Surrogate-model predictions

According to ML-predicted HSE06, migration of interstitial germanium in ZnSe (F-43m) (zinc-blende, charge 0) has a migration barrier of 0.68 eV.